ML estimates for known or invented materials

[ML-DFT-HSE06] Sn2Se3O8 (Cmcm): predicted band gap = 3.6 eV